Estimated by a model fitted to DFT

ML-HSE06 run on HfZrO4 (Pc), Li on Zr's site next to W on Hf's site, an ordered alloy (remark: shallow levels aren't counted) finished: energy of the +3/+2 transition above the valence band top = 0.25 eV
ML-predicted HSE06 run on 4H-SiC, B_Si-Sn_C complex finished: reaction energy gain for B_Si(0) + Sn_C(+1) → B_Si–Sn_C(+1) = 2.89 eV
ML-predicted r²SCAN run on garnet Y3Al5O12 (Ia-3d), vanadium hopping between interstitial positions, q = +3 finished: migration barrier = 1.21 eV
ML-estimated r2SCAN run on zinc-blende AlAs, interstitial Zn atoms in charge state 0 finished: migration energy = 0.77 eV